Every entry in this file is a machine-learned estimate of what the listed functional would return, not a calculated or measured result. Some random noise has been added.

For the Pt_i defect at an interface site in the VCoSi/Si(111) stack (remark: an idealized interface), the segregation energy at the surrogate r2SCAN level of theory is -2.1 eV.
We report the surrogate r2SCAN interfacial dopant segregation energy for Ni at an interstitial site placed at the amorphous ScTaO4-on-Si(001) interface (remark: an idealized interface; a learned potential made the glass) as -0.02 eV.
In the case of a single Be atom replacing Ge at the plane of contact between Sc and Ge(001) (remark: an idealized interface), the interface segregation energy (lowest-energy interface site minus semiconductor bulk site) from surrogate r2SCAN is -1.5 eV.
The entry for interstitial Zn in the interfacial region of Ca (fcc)/Si(001) (remark: an idealized interface) records the surrogate r2SCAN best-site segregation energy as -2.4 eV.
In this work, the best-site segregation energy for an interstitial Ag atom at an interface site in the Ta2B/Si(110) stack (remark: an idealized interface) at the surrogate r2SCAN level is -2.3 eV.
As for the amorphous B0.9Hf0.1O1.55/Si(001) heterointerface hosting substitutional Sb on the Si site (remark: an idealized interface; a learned potential made the glass), the segregation energy (energy change on moving the dopant from inside the semiconductor to its most stable interface site) with surrogate r2SCAN comes out at -0.3 eV.
Surrogate r2SCAN segregation energy per dopant atom for interstitial Cr at the Si(001) face beneath a layer of amorphous Sc0.9Al0.1O1.5 (remark: an idealized interface; a learned potential made the glass): about 0.5 eV.
For the best-site segregation energy (interface minus semiconductor interior) for Bi substituting for Si at the interface that SiGe(110) forms with CoSi (remark: an idealized interface), the surrogate r2SCAN value is about -1.17 eV.
In surrogate r2SCAN, the segregation energy per dopant atom associated with the Ti3Ga (relaxed from COD 1523233)/Si(111) heterointerface hosting an extra Cr atom between lattice sites (remark: an idealized interface) is about -1.9 eV.
The entry for one Co atom in an interstitial position at the junction of amorphous Y2O3 and Si(001) (remark: an idealized interface; a learned potential made the glass) records the surrogate r2SCAN segregation energy (final minus initial energy as the dopant leaves the semiconductor interior for the best interface site) as -0.1 eV.
